Estimates, from a fitted model

For each compound: ML-estimated Debye temperature [K]; ML-estimated heat conductivity [W/(m K)]; ML-estimated bulk modulus [GPa]; ML-estimated highest Γ-point phonon frequency [THz]; ML-estimated coefficient of thermal expansion [10⁻⁶/K]
Al5B2CoMg2 [P4/mbm] is 542 28 99 19.0 13.5
Al4BaTe7 is 183 0.72 24.9 11.1 12.9
Hg3O4Rb2 is 151 1.2 35.1 18.8 21.5
Sc12Ti is 342 8 57 7.30 10.9
EuNi0.72Bi1.64P0.5 is 167 4.0 51 8.49 16.6
CuSb2Tm is 208 22 76 5.55 14.9
Nd31Sc20 [I4/mcm] is 193 8 39.3 5.17 12.5
Cr0.097V0.873Sb2 is 251 2.5 83 8.04 13.6
LaSr0.24Ba0.76NiO4 is 359 3.1 121 19.4 13.2
TmHg3 is 143 25 71 3.83 22.2
GaPd2Y is 234 18 108 5.72 15.1
Pd0.792Pt0.198Te0.31Bi0.7 is 158 13 94 5.49 14.3
Al4Ge4O17Sr2 is 426 2.6 79 28.9 5.0
Zr6O5 is 474 11 190 15.6 8.5
Ti1.5Ni2Sn1.5 [P4_2/mnm] is 356 3.2 141 8.95 11.8
Ba0.85Ir3.92Pd0.08As12 is 304 4.4 136 8.85 8.3